Values estimated by a neural network for materials that may not exist (not simulated directly).

| Compound | Space group | Case | Theory | Remark | E_vac − E_VBM [eV] |
|---|---|---|---|---|---|
| Rb4Mn3ZrO2F10 | P4/mmm | (001) surface | ML-r²SCAN+rVV10 | - | 2.69 |
| Ge3Sb2Se6 | Fddd | (1 1 1) surface | ML-r²SCAN+rVV10 | - | 4.74 |
| MgO3Ti | Pnma | (1 0 0) surface | ML-DFT-r2SCAN | - | 7.11 |
| PdH6C4O4 | P21/m | (1 0 -3) surface | ML-r²SCAN+rVV10 | - | 5.32 |
| AlNaO8Ti3 | Cm | (1 1 2) surface | ML-DFT-r2SCAN | - | 6.99 |
| TeS | Pnma | (100) surface | ML-r²SCAN+D4 | - | 5.19 |
| AlGaCu3O6 | C2/m | (001) surface | ML-r²SCAN+U+rVV10 | - | 6.02 |
| BaCa5Cd2O8 | P-1 | (0 0 1) surface | ML-DFT-r2SCAN | - | 3.95 |
| CsMg3PTe2 | P42/mmc | (1 0 1) surface | ML-DFT-r2SCAN | - | 4.16 |
| Mg3SSe2 | P-3m1 | (10-12) surface | ML-r²SCAN+rVV10 | - | 5.39 |
| O8TiU2 | P2/c | (0 1 0) surface | ML-DFT-r2SCAN | - | 7.87 |
| Cd2OS | Cmc21 | (1 0 0) surface | ML-DFT-r2SCAN | - | 6.03 |
| HgSeSr | Imm2 | (1 0 0) surface | ML-r²SCAN+rVV10 | - | 4.44 |
| Cs3PaSc3Se8 | R-3m | (0001) surface | ML-r²SCAN+D4 | - | 1.21 |
| Ca2H4Pd | Pnma | (0 0 1) surface | ML-r²SCAN+rVV10 | - | 3.88 |
| Mg2O16ThV4Zr | P-1 | (1 -1 0) surface | ML-r²SCAN+U | - | 7.72 |
| AlGeTe | R-3m | (0001) surface | ML-DFT-r2SCAN | - | 4.81 |
| Mg4O11Zn7 | R-3m | (0001) surface | ML-DFT-r2SCAN | - | 5.42 |
| Ba2InLiTe3 | P3m1 | (11-20) surface | ML-r²SCAN+rVV10 | - | 4.22 |
| K2ZrBr4Cl2 | C2/m | (311) surface | ML-r²SCAN+rVV10 | - | 7.04 |
| AsLuOZn | P4/nmm | (1 0 2) surface | ML-DFT-r2SCAN | - | 3.88 |
| Li4O4Zr | R-3 | (0001) surface | ML-DFT-r2SCAN | - | 4.90 |
| Li2SnTe3 | Cmc21 | (1 0 0) surface | ML-r²SCAN+rVV10 | - | 5.55 |
| Cs6H4Pb3Rb2S12 | P21/c | (1 1 -1) surface | ML-r²SCAN+rVV10 | - | 4.08 |
| BaO16P4SrTi2 | P312 | (11-22) surface | ML-DFT-r2SCAN | - | 7.09 |
| Fr2Np2O7 | C2/m | (310) surface | ML-DFT-r2SCAN | - | 4.22 |
| ordered InAs0.5P0.5 | P-4m2 | (1 1 2) surface | ML-DFT-r2SCAN | - | 5.24 |
| Be2Mg2SeTe3 | P-4m2 | (1 1 4) surface | ML-r²SCAN+rVV10 | - | 5.85 |
| K2MgNp2S6 | P3m1 | (10-13) surface | ML-r²SCAN+rVV10 | - | 4.25 |
| Al4As2O9 | Pbam | (0 1 0) surface | ML-DFT-r2SCAN | - | 6.59 |
| AsBrCd2Sb2 | C2/c | (1 1 0) surface | ML-r²SCAN+rVV10 | - | 5.05 |
| HoSe2Tl | R-3m | (0001) surface | ML-r²SCAN+rVV10 | 4f levels left out | 4.17 |